Machine-learning estimates, not calculations

ferroelectric orthorhombic HfO2, I at a site normally held by O next to substitutional Ca on the Hf site by surrogate HSE06 → binding energy (attraction positive) for Ca_Hf(-2) + I_O(-1) → Ca_Hf–I_O(-3) 0.4 eV
4H-SiC, nearest-neighbour pair of the O interstitial and Sn on the C sublattice by ML-estimated HSE06 → neutral binding energy 0.35 eV
Si-I, complex of an extra, interstitial N atom and a Na_i interstitial by ML-estimated HSE06 → fixed-charge binding energy for N_i(+1) + Na_i(+1) → N_i–Na_i(+2) 0.16 eV
HfZrO4 (space group Pc), O on Zr's site next to interstitial Cr, an ordered alloy by ML-predicted HSE06 → binding energy for O_Zr(+1) + Cr_i(+3) → O_Zr–Cr_i(+4) 1.71 eV
SiO2 (space group P3221), As(O) diffusing via V(O) in charge state +1, α-quartz by ML-predicted HSE06 → long-range migration barrier 4.17 eV
α-Al2O3, Ga replacing an Al atom paired with Sc replacing an Al atom by surrogate HSE06 (remark: shallow levels aren't counted) → ε(0/-2) − E_V 7.22 eV